Estimates for ideal, clean interfaces

Pmmn RuB2(110) on I4/m Zr5Te4(100) by surrogate r2SCAN+rVV10 → work of separation 1.59 J/m²
Co(0001) [P63/mmc]/AgCd2GaS4(100) [Pmn21] interface by surrogate r2SCAN+rVV10 (remark: this method failed a lab check: work of separation) → work of separation 1.94 J/m²
Ta3B2(100) [P4/mbm]/TaC(100) [Fm-3m] interface by surrogate r2SCAN+rVV10 → work of separation 4.35 J/m²
ZrRh3(110) [Pm-3m]/CoSn(10-10) [P6/mmm] interface by surrogate r2SCAN+rVV10 → work of separation 3.51 J/m²
Im-3m Ta(110) on P-6m2 WN(10-10) by surrogate r2SCAN+rVV10 → work of separation 4.09 J/m²
As2Se3(010) [P21/c]/BaSnO3(100) [Pm-3m] interface by surrogate r2SCAN+rVV10 → work of separation 0.41 J/m²
BaTiO3(100) [P4mm]/Sr2SnS4(010) [Ama2] interface by surrogate r2SCAN+rVV10 → work of separation 0.9 J/m²
Nb3B4(001) [Immm]/YB2(10-11) [P6/mmm] interface by surrogate r2SCAN+rVV10 → work of separation 3.59 J/m²
Hf5Te4(100) [I4/m]/In(001) [I4/mmm] interface by surrogate r2SCAN+rVV10 → work of separation 1.13 J/m²
PtSn(10-11) [P63/mmc]/Pd2Si(10-10) [P-62m] interface by surrogate r2SCAN+rVV10 → work of separation 3.05 J/m²
I4/mmm TaNi2(110) on P-3c1 Mg4Nb2O9(0001) by surrogate r2SCAN+rVV10 (remark: this method failed a lab check: work of separation) → work of separation 1.13 J/m²
HoS(100) [Fm-3m]/NbB2(11-20) [P6/mmm] interface by surrogate r2SCAN+rVV10 → work of separation 2.05 J/m²